Machine-learning estimates, not calculations

- α-Al2O3, extra, interstitial Cu atom beside Zr at an Al site: estimated HSE06 energy lowering upon pairing, Zr_Al(0) + Cu_i(-1) → Zr_Al–Cu_i(-1) 1.66 eV
- monoclinic HfO2, Sr substituting for Hf immediately neighbouring an extra Na atom between lattice sites: ML-estimated HSE06 (remark: shallow levels aren't counted) transition level above valence band (+1/-1) 1.05 eV